# Values estimated by a neural network (not simulated directly)

Q: What does ML-r2SCAN meta-GGA give for La6HgGe2S14 in P3, #143?
A: The m*h,∥c is 2.31 mₑ.

Task: estimate the ML-r2SCAN meta-GGA result for GdGaTe2S in P4mm, #99.
Answer: maximum energy harvesting figure of merit 0.46 GPa